Predictions of a model fitted to DFT for real and hypothetical materials

At the ML-r2SCAN level, a neutral vacancy on the Mo sublattice in Mo2Ni3Ge (P63/mmc) (Mo-rich) shows a ΔE_f of 1.97 eV.

At the ML-r2SCAN level, a neutral vacancy on the Fe sublattice in LaFeSi (I41md) (Fe-rich) shows a ΔE_f of 0.47 eV.

At the ML-r2SCAN level, a neutral vacancy on the Ag sublattice in Ag2GeTeS2 (Cmc21) (Ag-rich) shows a ΔE_f of 0.58 eV.

At the ML-r2SCAN level, a neutral vacancy on the Cr sublattice in Cs2CrBiP4S14 (P-1) (Cr-rich) shows a ΔE_f of 5.20 eV.

At the ML-r2SCAN level, a neutral vacancy on the Ba sublattice in Ba3Te5O15 (P4/mbm) (Ba-rich) shows a ΔE_f of 9.48 eV.

According to ML-r2SCAN, a neutral vacancy on the N sublattice in calcium silicon nitride (Cmce) (N-rich) has a ΔE_f of 4.75 eV.

According to ML-r2SCAN+rVV10, a neutral vacancy on the As sublattice in Tm4AsS3 (Cmmm) (As-rich) has a ΔE_f of 4.19 eV.

According to ML-r2SCAN+rVV10, a neutral vacancy on the Ca sublattice in CaSiP2 (C2/c) (Ca-rich) has a ΔE_f of 5.30 eV.